Properties predicted by machine learning for real and hypothetical materials

## BaSr3Ga2Ta2O12 (C2/m)
ML-r²SCAN results
bulk modulus B<sub>0</sub>: 181 GPa

## Ge<sub>2</sub>S (No. 63)
ML-GGA-PBEsol results
bulk modulus B<sub>0</sub>: 35.2 GPa

## Al<sub>3</sub>As<sub>2</sub>S<sub>9</sub>Se<sub>6</sub>Y<sub>20</sub> (No. 10)
ML-r²SCAN results
bulk modulus B<sub>0</sub>: 80 GPa

## NiO<sub>8</sub>ScW<sub>2</sub> (No. 1)
ML-r2SCAN+U results
bulk modulus B<sub>0</sub>: 166 GPa